Properties predicted by machine learning for possibly hypothetical materials:

ML-r²SCAN+rVV10 run on Rh(110)/CuBSe2(101), lattice match 2 (remark: this method failed a lab check) finished: work of separation (WoS) = 2.49 J/m^2
ML-DFT-r2SCAN run on V4Si2N (Pbam) finished: estimated band-gap energy = 0.00 eV
ML-DFT-r2SCAN run on amorphous SiO2/HfO2 interface with 3.6×10¹⁴ cations per cm² (50% Ba, 50% Rb) added as an oxide layer (remark: a learned potential made the glass; this method failed a lab check; the HfO2 is largely crystalline) finished: Vth shift = -1.798 V
ML-r²SCAN+rVV10 run on 1L α-In2Se3 (octahedral In down) on a Nb(110) electrode finished: energy per unit area to separate the interface into unrelaxed slabs = 5.91 J/m^2
ML-r²SCAN+rVV10 run on C18H10N2S2 (Pmn21) finished: effective mass of electrons = 4.2 m_e
ML-DFT-r2SCAN run on Y6PdTe2 (P-62m), (11-20) surface finished: ΔE_H* (r2SCAN) = -1.22 eV
ML-DFT-r2SCAN run on TiPt5Ga (P4/mmm), (113) surface finished: vacuum work function = 5.12 eV
ML-r²SCAN+rVV10 with HSE06 band edges run on P63/mmc Co(0001) on Pm-3m RbGeI3(110) (remark: this method failed a lab check) finished: barrier height ΦBn = 0.56 eV